Learned estimates of DFT results for real and hypothetical materials (not calculations).

Ca0.5Pb0.5HfO3–BaSnO3 heterointerface on a (001) K0.5Ag0.5TaO3 substrate by an ML model of a dielectric-dependent hybrid+SOC (remark: this method failed a lab check) => E_c(BaSnO3) - E_c(Ca0.5Pb0.5HfO3) -2.48 eV
NaTa0.25Sb0.75O3/NaNbO3 on SrTiO3(001) by an ML model of a dielectric-dependent hybrid+SOC (remark: this method failed a lab check) => E_c(NaNbO3) - E_c(NaTa0.25Sb0.75O3) -0.36 eV
SrHf0.25Sn0.75O3–K0.5Na0.5TaO3 heterointerface on a (001) NaNbO3 substrate by an ML model of a dielectric-dependent hybrid+SOC (remark: this method failed a lab check) => E_c(K0.5Na0.5TaO3) - E_c(SrHf0.25Sn0.75O3) -1.41 eV
Sr0.5Pb0.5Zr0.75Ti0.25O3–Y0.5Bi0.5ScO3 heterointerface on a (001) SrTiO3 substrate by an ML model of a dielectric-dependent hybrid+SOC (remark: this method failed a lab check) => E_c(Y0.5Bi0.5ScO3) - E_c(Sr0.5Pb0.5Zr0.75Ti0.25O3) 0.81 eV
NaTaO3–PbTi0.25Ge0.75O3 heterointerface on a (001) K0.5Na0.5Ta0.25Nb0.75O3 substrate by an ML model of a dielectric-dependent hybrid+SOC (remark: this method failed a lab check) => E_c(PbTi0.25Ge0.75O3) - E_c(NaTaO3) -0.44 eV
YInO3–BiScO3 heterointerface on a (001) NdScO3 substrate by an ML model of a dielectric-dependent hybrid+SOC (remark: this method failed a lab check) => E_c(BiScO3) - E_c(YInO3) -0.69 eV
β-(Al0.75In0.25)2O3–β-Al0.75In0.25GaO3 heterointerface on a (−201) β-Ga2O3 substrate by an ML model of a dielectric-dependent hybrid+SOC (remark: this method failed a lab check) => E_c(β-Al0.75In0.25GaO3) - E_c(β-Al1.5In0.5O3) -0.49 eV
PbZr0.25Ti0.75O3–Sr0.5Pb0.5Hf0.75Sn0.25O3 heterointerface on a (001) CaZrO3 substrate by an ML model of a dielectric-dependent hybrid+SOC (remark: this method failed a lab check) => E_c(Sr0.5Pb0.5Hf0.75Sn0.25O3) - E_c(PbZr0.25Ti0.75O3) 1.45 eV
SrTiO3–Sr0.5Pb0.5ZrO3 heterointerface on a (001) PbSn0.5Ti0.5O3 substrate by an ML model of a dielectric-dependent hybrid+SOC (remark: this method failed a lab check) => E_c(Sr0.5Pb0.5ZrO3) - E_c(SrTiO3) 1.44 eV
KTa0.75Sb0.25O3/YInO3 on PbSnO3(001) by an ML model of a dielectric-dependent hybrid+SOC (remark: this method failed a lab check) => E_c(YInO3) - E_c(KTa0.75Sb0.25O3) 1.06 eV
K0.5Na0.5TaO3–SrSnO3 heterointerface on a (001) PbHfO3 substrate by an ML model of a dielectric-dependent hybrid+SOC (remark: this method failed a lab check) => E_c(SrSnO3) - E_c(K0.5Na0.5TaO3) -0.16 eV
KNbO3/LaGa0.5In0.5O3 on PbHf0.75Ti0.25O3(001) by an ML model of a dielectric-dependent hybrid+SOC (remark: this method failed a lab check) => E_c(LaGa0.5In0.5O3) - E_c(KNbO3) 2.13 eV